Estimates, from a fitted model

Columns: ML-estimated volume per atom [Å³]; ML-estimated modulus of compression [gigapascals]; ML-estimated melting point [kelvin]; ML-estimated shear modulus [GPa]; ML-estimated θ_D [K]
LiNbHg$_{3}$O$_{6}$ | 14.0, 75, 1066, 26, 214
EuPbNi$_{5}$ [R$\bar{3}$m] | 15.1, 110, 1366, 45, 243
CuH$_{8}$Au$_{0.25}$C$_{5}$O$_{4.75}$ | 9.6, 15, 462, 9, 294
AuBrO | 21, 39, 643, 14, 157
CsAlI$_{4}$O$_{12}$ [P$\bar{1}$] | 16.4, 27, 781, 18, 228
InCaSiH | 19.8, 47, 997, 34, 344
AgMn(CO$_{3}$)(OH)$_{2}$ | 10.4, 53, 832, 18, 308
C$_{6}$H$_{5}$O$_{3}$NaSF$_{4}$ | 11.3, 14, 395, 7.3, 268
Si$_{2}$S$_{2}$NBr | 23, 21, 965, 14, 259
V$_{2}$SiO$_{3}$ [Cmce] | 10.0, 180, 2027, 100, 659
Zn$_{5}$Nb$_{2}$Pb$_{3}$S$_{16}$ | 22, 36, 1141, 20, 234
Rb$_{2}$ZnP$_{2}$Se$_{6}$ | 29, 17, 839, 9, 153
H$_{2}$Li$_{4}$N$_{6}$O$_{13}$Ru | 11.0, 24, 516, 13, 314
NdOI | 25, 39, 1691, 23, 203
Ca3Zn0.7Cu2.3P4O16 | 12.2, 78, 1438, 39, 468
Rb2ZnFePdF9 | 15.0, 57, 976, 25, 308
CsNdP$_{4}$O$_{11.8}$N$_{0.2}$ | 14.7, 46, 1206, 26, 364
AgH$_{4}$C$_{3}$O$_{5}$Se | 11.2, 21, 479, 9, 237
LiAsCO2F3 | 13.5, 16, 487, 10, 251
Rb$_{2}$ZnSn$_{3}$Te$_{8}$ | 37, 16, 818, 9, 135
SrYCuGa6Fe2 | 17.6, 90, 1214, 48, 321
TlHoSe2 | 28, 43, 1564, 24, 182
CePdIn$_{5}$ | 24, 73, 1229, 35, 217
LiCr$_{0.4}$Ni$_{1.6}$O$_{4}$ | 9.9, 110, 1254, 45, 462